Estimates, from a fitted model

ML-estimated Debye characteristic temperature [kelvin]
BrK₃O₄, 255
BaNiSi₃ (barium nickel silicide), 417
Bi3Te3O2, 151
Os4Ge13, 348
Nd-Ga-Mo compound NdGa₂₀Mo₄, 293
RuC (ruthenium carbide), 587
Ce-Cu-Al compound Ce₄CuAl, 165
Fe-Sn compound Fe₁.₇Sn₀.₃, 351
La-Sn-Os compound LaSn₆Os₄, 265
NiSeSi, 399
GeHKS₃, 220
Ta₃BiS₆ (tantalum bismuth sulfide), 222
Al-Ag compound Al₃Ag, 349
Mn₂.₆₆NiB₂Ir₄, 319
VAlGe2, 400
Au0.1Pd0.9Te2, 207
B₇FSr₃, 579
Mo0.98Pt0.02, 444
YRh6In6, 299
B₂CCo₂Cr, 659
Mg3Ru2Al18, 455
Ti₅Al₂Si (titanium aluminum silicide), 533
Pb₀.₂Sn₀.₃Se₀.₇Te₀.₈, 158
Pr-Cu-In compound PrCu₀.₅₆In₁.₄₄, 239